Machine-learning estimates for real and hypothetical materials (not calculations)

- W (Im-3m), dilute Ir solute: ML-DFT (r2SCAN) heat of solution with respect to the pure elemental solute 0.7 eV